crystal, symmetry, system, method, remark, result
Sr₂MnO₃F, "P4/nmm, No. 129", -, ML-HSE06 hybrid DFT, -, estimated bandgap energy 1.67 eV
Y3PdO, Pnma, (100) surface, ML-r2SCAN meta-GGA, -, r²SCAN ΔE_ads(H) -1.13 eV
Ni₃P₄Pd₄Pt₃Rh₄, "Fddd, No. 70", -, ML-r2SCAN meta-GGA, -, bulk modulus 215 GPa
antifluorite Na₂Te(111) with a tetragonal SnO₂(110) overlayer, -, -, ML-r2SCAN+rVV10, this method failed a lab check, work of separation 0.76 J m-2
Mn, "P4₁32, No. 213", isolated Ga impurity, ML-r2SCAN meta-GGA, -, solution energy relative to the elemental solute -0.62 eV
FeIr2Be, Fm-3m, -, ML-OFR2, -, ΔH_f -0.31 eV per atom
BaSr₂(PO₄)₂, "R-3, No. 148", -, ML-r2SCAN meta-GGA, without LO-TO splitting, ω_max(Γ) 1062 cm-1
BaY₄Ge₅O₁₇, "P2₁/m, No. 11", -, ML-HSE06 hybrid DFT, -, estimated bandgap energy 5.54 eV
Sr3As4O12I2, P-3, -, ML-r2SCAN+rVV10, -, bulk modulus 48.1 GPa
V₄OF₁₁, "P1, No. 1", -, ML-r2SCAN+U, -, estimated bandgap energy 1.10 eV
Ca₅In₂As₆, "Pbam, No. 55", -, ML-r2SCAN meta-GGA, -, hole eff. mass 0.50 m_0
SrCaZn, P4/nmm, -, ML-r2SCAN meta-GGA, -, bulk modulus 22.1 GPa